Surrogate-model predictions

Compound & Functional & Remark & Ideal work of separation [J m-2] \\
\hline
V$_{6}$Si$_{5}$(010) with a LaMg(100) overlayer & ML-estimated r²SCAN+rVV10 & - & 2.74 \\
molybdenum phosphide (0001) with a platinum(111) overlayer & ML-estimated r²SCAN+rVV10 & - & 5.43 \\
TiW(110) [bcc (110)] with a TaRu(101) overlayer & ML-estimated r²SCAN+rVV10 & - & 5.68 \\
gallium(100) with a nickel monoboride (111) overlayer & ML-estimated r²SCAN+rVV10 & - & 1.7 \\
V$_{2}$MoO$_{8}$(010) with a mercuric fluoride (100) overlayer & ML-estimated r²SCAN+rVV10 & - & 0.9 \\
nickel monosilicide (011) with an IrGe$_{4}$(0001) overlayer & ML-estimated r²SCAN+rVV10 & - & 2.94 \\
nickel antimonide (0001) with a Ta$_{2}$AlC(0001) overlayer & ML-estimated r²SCAN+rVV10 & - & 4.46 \\
magnesium hydride (110) with a TiRu(110) overlayer & ML-estimated r²SCAN+rVV10 & this method failed a lab check: work of separation & 2.31 \\